Calculated results with some random noise added

compound	symmetry	case	functional	(+/0) defect level below the bottom of the conduction band [eV]
wurtzite GaN	P6_3mc	Sn_Ga-Mn_Ga complex	approximate HSE06	2.66